a Nb2Se3 contact to BP(110) was studied in ML-r2SCAN, where its interfacial energy equals 1.82 J/m^2.
a NiAs2 contact to CdTe(110) was studied in ML-r2SCAN, where its interfacial energy equals 1.00 J/m^2.
Within ML-r2SCAN, LaS on AlGaN2(000-1) is found to have an interfacial energy of 1.34 J/m^2.
ScPt3 on Si(001), with segregated W was studied in ML-r2SCAN, where its interfacial energy equals 0.18 J/m^2.
Within ML-r2SCAN, a Lu5Si3 contact to α-Ga2O3(0001) is found to have an interfacial energy of -5.56 J/m^2.
Within ML-r2SCAN, a MoIr3 contact to 4H-SiC(000-1) is found to have an interfacial energy of 0.84 J/m^2.
Within ML-r2SCAN, Cr3Ge on 6H-SiC(0001) is found to have an interfacial energy of 2.49 J/m^2.
a NbSn2 contact to ZnS(110) was studied in ML-r2SCAN, where its interfacial energy equals 0.86 J/m^2.
a RuB2 contact to ZnTe(110) was studied in ML-r2SCAN, where its interfacial energy equals 1.55 J/m^2.
a La3S4 contact to InAlP2(110) was studied in ML-r2SCAN, where its interfacial energy equals 0.53 J/m^2.
TiAl on AlGaAs2(001) was studied in ML-r2SCAN, where its interfacial energy equals 0.48 J/m^2.
Within ML-r2SCAN, a ZrCu5 contact to Ga2AsP(001) is found to have an interfacial energy of 0.45 J/m^2.
YNi on InGaP2(110) was studied in ML-r2SCAN, where its interfacial energy equals -1.75 J/m^2.
a ZrRh3 contact to GaAs(001) was studied in ML-r2SCAN, where its interfacial energy equals 0.24 J/m^2.
a WP2 contact to AlSb(001) was studied in ML-r2SCAN, where its interfacial energy equals 1.37 J/m^2.
Within ML-r2SCAN, Pd2B on CdSe(000-1) is found to have an interfacial energy of 0.72 J/m^2.
Within ML-r2SCAN, a K contact to InAs(001) is found to have an interfacial energy of -0.55 J/m^2.
a HfSn contact to Si(111) was studied in ML-r2SCAN, where its interfacial energy equals 0.27 J/m^2.
Within ML-r2SCAN, an AuGa2 contact to AlGaSb2(001) is found to have an interfacial energy of 0.52 J/m^2.
a ZrGe2 contact to AlAs(001) was studied in ML-r2SCAN, where its interfacial energy equals 0.34 J/m^2.
Within ML-r2SCAN, Mo3Ge on InGaAs2(110) is found to have an interfacial energy of 1.42 J/m^2.
an YIn contact to AlSb(110) was studied in ML-r2SCAN, where its interfacial energy equals -0.25 J/m^2.
Within ML-r2SCAN, Ta5Sb4 on AlGaN2(10-10) is found to have an interfacial energy of 1.65 J/m^2.
Within ML-r2SCAN, a Ni2Ga3 contact to ZnTe(110) is found to have an interfacial energy of 1.17 J/m^2.
Within ML-r2SCAN, Ni3Sn4 on 4H-SiC(0001) is found to have an interfacial energy of 1.60 J/m^2.
an YCu2 contact to ZnSe(001) was studied in ML-r2SCAN, where its interfacial energy equals -1.15 J/m^2.
an YSe contact to Si(001), with C segregated at the interface was studied in ML-r2SCAN, where its interfacial energy equals 0.56 J/m^2.
a NiSb2 contact to GaSb(001) was studied in ML-r2SCAN, where its interfacial energy equals 0.75 J/m^2.
an Os contact to 3C-SiC(110) was studied in ML-r2SCAN, where its interfacial energy equals 2.79 J/m^2.
Within ML-r2SCAN, a Ti3Pt contact to ZnTe(001) is found to have an interfacial energy of 0.54 J/m^2.
Within ML-r2SCAN, Pb on BAs(001) is found to have an interfacial energy of 0.53 J/m^2.
Within ML-r2SCAN, a Zr2Ga contact to AlGaAs2(110) is found to have an interfacial energy of 0.16 J/m^2.